These calculated values have been blurred a little, so none is exact

At the approximate HSE06 level, a P dopant on a Si site next to a P dopant on a Si site in zircon (ZrSiO4) shows a binding energy of the complex (P_Si (q = -1) + P_Si (q = +1) → (P_Si-P_Si) (q = 0), positive if bound) of 0.14 eV. At the approximate HSE06 level, S on O's site next to Zr on Ga's site in beta-Ga2O3 (C2/m) shows a binding energy of the complex (n-type limit, E_F = E_c, positive if bound) of -0.66 eV.